Predictions of a model fitted to DFT (not simulated directly).

Calculations on BaRh3Si6 (Cmcm, no. 63) with ML-r²SCAN yield an interband ε2 (3 eV) of 15.
With ML-r2SCAN+rVV10, we obtain for Na(110) on TiO2(101) (anatase structure) a spacing of 1.6 Å.
With ML-r²SCAN, we obtain for Sc3Cu3Si6Pd2Ru4 (R3m, no. 160) an interband ε2 (0.75 eV) of 33.
Calculations on SrAuSnF7 (Ima2, no. 46) with ML-r2SCAN+rVV10 yield an elastic constant (C12) of 39 GPa.
With ML-r²SCAN, we obtain for ZrTa4Fe5 (P4/mmm, no. 123) a width of hyperbolic range of 0.00 eV.
Calculations on Y35Zn28Ga7Te4Pt (P4/mmm) with ML-r²SCAN yield an interband ε2 (1.25 eV) of 25.
With ML-r2SCAN+U, we obtain for BiCu3O2(SeO3)2I (Pmmn, no. 59) a distance to the next conduction band of its spin of 0.0 eV.
With ML-r²SCAN, we obtain for Zn3CuNi13Ir (P21/m, no. 11) a reflectance (450 nm) of 62 %.